ML-DFT (r2SCAN) gives Ta13Ni3 [R-3m, no. 166] an estimated E_gap of 0.00 eV.

an ML model of a dielectric-dependent hybrid + spin-orbit coupling predicts that a KTaO3/NaSbO3 heterostructure, (001) orientation, at the in-plane lattice constant of LSAT (remark: this method failed a lab check) has a valence band offset (KTaO3 relative to NaSbO3) of 0.65 eV.

ML-hybrid DFT (HSE06) predicts that CuIn2TeO3 [P-1, no. 2] has an estimated E_gap of 0.27 eV.

ML-r2SCAN+rVV10 with HSE06 band edges predicts that the tetragonal CuInS2(110)/4H SiC(10-10) interface has a valence band offset (CuInS2 relative to SiC) of 0.63 eV.

ML-r2SCAN with HSE06's shift gives amorphous Ge37As32Zn22Ti9 oxide (remark: a learned potential made the glass; this method failed a lab check) an estimated Tauc band gap of 4.30 eV.

ML-hybrid DFT (HSE06) gives Sb2As2Se3 [R-3m, no. 166] an estimated E_gap of 0.06 eV.

ML-DFT (PBEsol) predicts that the (110) surface of BaPd4Bi12 [Im-3, no. 204] has a surface energy σ of 0.56 J m-2.

ML-DFT (r2SCAN) gives KSr6Li2Ga4P9 [C2/m, no. 12] a high-frequency dielectric constant ε_∞ (r2SCAN) of 7.78.

ML-DFT (r2SCAN) predicts that LuMgGaS4 [Imma] (remark: without LO-TO splitting) has a highest Γ-point phonon frequency of 375 cm-1.

ML-DFT (r2SCAN) predicts that SrAgSn2Sb4 [R-3m, no. 166] has an unscreened plasma frequency of 3.64 eV.

ML-r2SCAN with HSE06 band edges predicts that a native F interstitial (F_i) in BaVF7 [Pa-3, no. 205] (in the growth that favours it most) (remark: further charges may be stable) has a defect formation energy E^f for a mid-gap Fermi level of 2.13 eV.

ML-r2SCAN+rVV10 with HSE06 band edges predicts that the cubic ZnS(100)/cubic CsAu(110) interface has a valence band offset (ZnS relative to CsAu) of -1.17 eV.

ML-r2SCAN with HSE06 band edges gives the Ni2In/Ge(110) interface (remark: this method failed a lab check) an n-type Schottky barrier of 0.59 eV.

ML-DFT (r2SCAN) gives a-Fe51P40C9 (at.%) (remark: a learned potential made the glass) an energy of formation ΔE_f of -0.02 eV/atom.

ML-DFT (LDA) predicts that La2GeP [Cmcm, no. 63] has a K_0 of 75 GPa.

ML-r2SCAN+rVV10 gives a-Si0.67Ga0.33O0.94N0.6 (remark: a learned potential made the glass) a Young modulus of 129 GPa.

ML-DFT (r2SCAN) gives a-In2O3-ZnO-SnO2 (molar ratio 25.8:39:35.2) (remark: a learned potential made the glass) a static relative permittivity of 15.3.

ML-DFT (r2SCAN) gives Zn5Cl2O12 [R-3, no. 148] a G of 43.8 GPa.

ML-HSE06 + spin-orbit coupling gives an InAs/AlSb0.25As0.75 heterostructure, (001) orientation, at the in-plane lattice constant of In0.375Ga0.625As (remark: this method failed a lab check) a conduction band offset (AlAs0.75Sb0.25 relative to InAs) of 0.90 eV.

ML-DFT (r2SCAN) gives Ba2BiAlSe5 [Cmc21, no. 36] an electron effective mass m* of 0.48 mₑ.

ML-r2SCAN+rVV10 gives the V(110)/1L GaSe contact an unrelaxed separation energy per unit area of 3.68 J m-2.

ML-r2SCAN+rVV10 with HSE06 band edges gives a S dopant on a P site (SP) in CuP10 [P-1, no. 2] (remark: further charges may be stable) an acceptor ionization energy (0/-) of 1.44 eV.

ML-DFT (r2SCAN) gives the (011) surface of K2YCl5 [Pnma, no. 62] an IP of 6.85 eV.

ML-DFT (r2SCAN) gives Ba3Re on amorphous ZrO2 (remark: a learned potential made the glass) an unrelaxed interfacial separation energy per unit area of 2.85 J m-2.